Estimated by a model fitted to DFT

| crystal | space group | system | theory | binding energy (positive if they attract) (Ag_Ga(-2) + Br_As(+2) → Ag_Ga–Br_As(0)) [eV] |
|---|---|---|---|---|
| CuAu-I ordered In0.5Ga0.5As | No. 115 | substitutional silver impurity at the gallium site complexed with a substitutional bromine impurity at the arsenic site, an ordered alloy | ML-HSE | 1.52 |